Machine-learning estimates, not calculations

estimated r2SCAN+rVV10 run on NiSi₂(110) (Fm3̄m)/CoAl(100) (Pm3̄m) interface finished: work of separation W_sep = 4.8 J m⁻²
estimated r2SCAN+rVV10 run on Co(111) (Fm3̄m)/Pd₁₃Te₃(111) (Fd3̄m) interface finished: work of separation W_sep = 2.9 J m⁻²
estimated r2SCAN+rVV10 run on Bi₂O₂Se(112) (I4/mmm)/LiCoO₂(101̄4) (R3̄m) interface finished: work of separation W_sep = 0.8 J m⁻²
estimated r2SCAN+rVV10 run on I4/m Ti5Te4(100) on Fm-3m Al(111) finished: work of separation W_sep = 0.6 J m⁻²
estimated r2SCAN+rVV10 run on Zr₅Ge₃(101̄0) (P6₃/mcm)/Cr₃C₂(001) (Pnma) interface finished: work of separation W_sep = 4.1 J m⁻²
estimated r2SCAN+rVV10 run on RuAs₂(101) (Pnnm)/LiI(100) (Fm3̄m) interface finished: work of separation W_sep = 0.4 J m⁻²
estimated r2SCAN+rVV10 run on P63/mmc C(0001) on I41md NbAs(001) finished: work of separation W_sep = 1.4 J m⁻²
estimated r2SCAN+rVV10 run on NbAs(001) (I4₁md)/PtTe₂(0001) (P3̄m1) interface finished: work of separation W_sep = 2.4 J m⁻²
estimated r2SCAN+rVV10 run on Al₃Sc(111) on top of HfSiO₄(100) (zircon structure) (remark: this method failed a lab check: a work of adhesion's change between two substrates) finished: work of separation W_sep = 1 J m⁻²
estimated r2SCAN+rVV10 run on P6222 CrSi2(10-10) on Fm-3m KCl(100) finished: work of separation W_sep = 0.8 J m⁻²
estimated r2SCAN+rVV10 run on Pd(001) on Al-ended AlB2(0001) (aluminium diboride structure) (remark: this method has passed no lab check, and failed one on pairs that react) finished: work of separation W_sep = 5.4 J m⁻²
estimated r2SCAN+rVV10 run on Pb(111) on top of LiF(001) (rock salt structure) (remark: this method failed a lab check: a work of adhesion's change between two substrates) finished: work of separation W_sep = 0.3 J m⁻²
estimated r2SCAN+rVV10 run on P4/mbm Nb3B2(110) on Pnnm CaBr2(010) (remark: this method failed a lab check: work of separation) finished: work of separation W_sep = 1 J m⁻²
estimated r2SCAN+rVV10 run on P-6m2 WN(10-10) on C2/m Nb6C5(11-1) finished: work of separation W_sep = 2.7 J m⁻²
estimated r2SCAN+rVV10 run on HfRu(100) (Pm3̄m)/Zr(0001) (P6₃/mmc) interface finished: work of separation W_sep = 5.3 J m⁻²
estimated r2SCAN+rVV10 run on P63/mmc CuS(0001) on R-3m AgScO2(0001) (remark: this method failed a lab check: work of separation) finished: work of separation W_sep = 1.3 J m⁻²